These calculated values have been blurred a little, so none is exact

4H-SiC, complex of a N atom occupying a C site and substitutional Sc on the Si sublattice
functional: approximate HSE06
binding energy (positive if they attract) (N_C(+1) + Sc_Si(-1) → N_C–Sc_Si(0)): 1.28 eV

wurtzite GaN, calcium in place of one gallium atom next to an indium atom occupying a gallium site
functional: approximate HSE06
binding energy (positive if they attract) (Ca_Ga(+1) + In_Ga(0) → Ca_Ga–In_Ga(+1)): -0.33 eV

ZrSiO4 in I41/amd, Al on Si's site next to a vacancy of O
functional: approximate HSE06
transition level above valence band (+2/+1): 0.93 eV

InGaZnO4, Ag(i) carrying total charge +2, ordered crystalline, unpaired electrons: 1
functional: approximate r2SCAN
remark: In r2SCAN a form with the displaced host atom further from the guest, or the host further rearranged, lies up to 0.2 eV below the lowest compact form
long-range migration barrier (along [0 1 0]): 1.05 eV

sapphire (Al2O3), La on Al's site next to La on Al's site
functional: approximate HSE06
charge-conserving binding energy for La_Al(0) + La_Al(0) → La_Al–La_Al(0): -0.07 eV

HfZrO4 in Pc, C at an O site next to Y on the Hf site, an ordered alloy
functional: approximate HSE06
remark: the host may rearrange around C_O–Y_Hf(+3)
CBM-referenced depth of ε(+3/+1): 2.38 eV

ZB InP, Se at a site normally held by P and a single In vacancy side by side
functional: approximate HSE06
remark: Se_P–v_In(+1) can rearrange into a lower defect; Se_P–v_In can rearrange into a lower defect; v_In(0) can rearrange into a lower defect; the host may rearrange around v_In(0); v_In can rearrange into a lower defect
binding energy (positive if they attract) (Se_P(+1) + v_In(0) → Se_P–v_In(+1)): 0.82 eV

m-HfO2, Ba_Hf-V_O pair
functional: approximate HSE06
complex binding energy for total charge 0: 2.96 eV

germanium, C_Ge substitutional defect with one B atom in place of a host Ge atom as its nearest neighbour
functional: approximate HSE06
binding energy, neutral complex from neutral partners: -0.32 eV

GeO2 in P42/mnm, Sb in interstitial configuration carrying total charge +5, rutile
functional: approximate r2SCAN
activation energy for migration (along [0 1 0]): 2.59 eV

bulk 2H-WSe2, N on Se's site next to Re on W's site
functional: approximate HSE06
remark: the donor level of Re_W is probably too deep
binding energy (positive if they attract) (between neutral defects): 1.28 eV

monoclinic ZrO2, Hf_Zr-Si_Zr pair
functional: approximate HSE06
remark: some electrons of Hf_Zr–Si_Zr(-2) may be the host's own; some electrons of Si_Zr(-2) may be the host's own
complex binding energy, Hf_Zr(0) + Si_Zr(-2) → Hf_Zr–Si_Zr(-2): 0.38 eV

hexagonal La2O3, Al_La-Sr_La complex
functional: approximate HSE06
neutral-state association energy: 0.25 eV

AlAs, interstitial Co atoms [+1], zinc-blende, unpaired electrons: 2
functional: approximate HSE06
migration barrier (in all three dimensions): 1.16 eV

TiN in Fm-3m, substitutional P on the N sublattice diffusing with a N vacancy, rock-salt
functional: approximate r2SCAN
migration barrier (in all three dimensions): 3.5 eV

ZnS, S-site N with an adjacent S vacancy with charge +1, zinc-blende
functional: approximate HSE06
migration barrier (in all three dimensions): 2.95 eV

wurtzite AlN in P63mc, 1NN complex of substitutional O on the N site with the B_Al substitutional defect
functional: approximate HSE06
pair binding energy for a Fermi level at mid-gap: 1.01 eV

orthorhombic Si2N2O, interstitial Ga atom in the +1 charge state
functional: approximate HSE06
diffusion barrier (along [0 0 1]): 0.92 eV

hafnon, HfSiO4, Ti_Hf-V_O pair
functional: approximate HSE06
fixed-charge binding energy for Ti_Hf(-1) + v_O(0) → Ti_Hf–v_O(-1): 0.34 eV

cubic diamond (C), Ge on C's site next to Si on C's site
functional: approximate HSE06
binding energy of the complex formed via Ge_C(0) + Si_C(0) → Ge_C–Si_C(0): -2.93 eV

2H-MoS2 in P63/mmc, first-neighbour pair formed by one P atom in place of a host S atom and Ti on the Mo sublattice
functional: approximate HSE06
remark: P_S–Ti_Mo(-3) may not be converged
binding energy for P_S(-1) + Ti_Mo(-2) → P_S–Ti_Mo(-3): -1.59 eV

BN in P63/mmc, migration of interstitial tungsten, hexagonal, charge +2, unpaired electrons: 2
functional: approximate r2SCAN
migration energy (within the (0 0 1) plane): 1.67 eV

low quartz (SiO2), Hf_Si-O_i complex
functional: approximate HSE06
binding energy, neutral complex from neutral partners: 0.35 eV

cuprite Cu2O, 1NN complex of a vacancy left by a missing Cu atom with a single Cu vacancy
functional: approximate HSE06
energy lowering upon pairing, v_Cu(-1) + v_Cu(-1) → v_Cu–v_Cu(-2): -1.05 eV